Surrogate-model predictions

Calculations on P63/mmc CuScO2(11-20) on P42/mbc PdSe(001) with ML-r²SCAN+rVV10 yield a work of interfacial separation of 1.1 J/m². With ML-r²SCAN+rVV10, we obtain for Ru(10-10) [P6_3/mmc] grown on Zr(10-10) [P6_3/mmc] a work of interfacial separation of 5.5 J/m². With ML-r²SCAN+rVV10, we obtain for TiNb3O6(10-11) [R-3] grown on CuInS2(110) [I-42d] a work of interfacial separation of 1 J/m². With ML-r²SCAN+rVV10, we obtain for SiO2(101) [I-42d] grown on Li2ZrF6(10-10) [P-31m] a work of interfacial separation of 1.5 J/m². With ML-r²SCAN+rVV10, we obtain for ScPt3(111) [Pm-3m] grown on Pd2Si(0001) [P-62m] a work of interfacial separation of 3.4 J/m². With ML-r²SCAN+rVV10, we obtain for YSi2(103) [I4_1/amd] grown on YbIn(100) [Pm-3m] a work of interfacial separation of 1.9 J/m². Calculations on Zr5Si3(10-10) [P6_3/mcm] grown on FePd(001) [P4/mmm] with ML-r²SCAN+rVV10 yield a work of interfacial separation of 4.1 J/m². With ML-r²SCAN+rVV10, we obtain for MnAl(001) [P4/mmm] grown on Ge(110) [Fd-3m] (remark: this method failed a lab check: work of separation) a work of interfacial separation of 2.8 J/m². Calculations on Nb5Ge3(101) [I4/mcm] grown on NaMgF3(010) [Pnma] with ML-r²SCAN+rVV10 (remark: this method failed a lab check: work of separation) yield a work of interfacial separation of 1 J/m². With ML-r²SCAN+rVV10, we obtain for CuAl2(110) [I4/mcm] grown on Ba2ZnN2(001) [I4/mmm] (remark: this method failed a lab check: work of separation) a work of interfacial separation of 1.5 J/m². With ML-r²SCAN+rVV10, we obtain for AuZn(110) [Pm-3m] grown on PtO2(100) [Pnnm] (remark: this method failed a lab check: work of separation) a work of interfacial separation of 3.1 J/m². Calculations on Ta5B6(010) [Cmmm] grown on GaN(100) [F-43m] with ML-r²SCAN+rVV10 (remark: this method failed a lab check: work of separation) yield a work of interfacial separation of 5.4 J/m². Calculations on NiGe(011) [Pnma] grown on Er(10-11) [P6_3/mmc] with ML-r²SCAN+rVV10 yield a work of interfacial separation of 3.4 J/m². Calculations on the Zr(0001)–sinoite-structured Si2N2O(110) interface with ML-r²SCAN+rVV10 (remark: this method failed its lab check) yield a work of separation (WoS) of 2.9 J/m². Calculations on Nb(110) on MgWO4(010) (wolframite structure) with ML-r²SCAN+rVV10 (remark: this method failed a lab check: a work of adhesion's change between two substrates) yield a work of separation (WoS) of 1.7 J/m². With ML-r²SCAN+rVV10, we obtain for Ti6Ge5(010) [Ibam] grown on YRh2(100) [Fd-3m] a work of interfacial separation of 3.6 J/m². Calculations on P-3m1 BaMg2P2(0001) on Pnma ThS2(001) with ML-r²SCAN+rVV10 yield a work of interfacial separation of 1.3 J/m². With ML-r²SCAN+rVV10, we obtain for PdSb2(110) [Pa-3] grown on Cu3Au(110) [Pm-3m] a work of interfacial separation of 2.2 J/m². With ML-r²SCAN+rVV10, we obtain for Y4C5(010) [Pbam] grown on TaSe3(001) [P2_1/m] a work of interfacial separation of 2 J/m². With ML-r²SCAN+rVV10, we obtain for P63/mmc NiSb(10-11) on R-3m CuGaO2(01-12) (remark: this method failed a lab check: work of separation) a work of interfacial separation of 1.2 J/m². Calculations on Sr2B2O5(100) [P2_1/c] grown on OsAs2(010) [Pnnm] with ML-r²SCAN+rVV10 yield a work of interfacial separation of 0.4 J/m². With ML-r²SCAN+rVV10, we obtain for I4/mmm TiAl3(001) on Pm-3m SrTiO3(110) (remark: this method failed a lab check: work of separation) a work of interfacial separation of 1.7 J/m². Calculations on YRh2(111) [Fd-3m] grown on HfTe2(0001) [P-3m1] with ML-r²SCAN+rVV10 yield a work of interfacial separation of 1.6 J/m². Calculations on ScRh3(111) [Pm-3m] grown on NbGe2(0001) [P6_222] with ML-r²SCAN+rVV10 yield a work of interfacial separation of 4.5 J/m².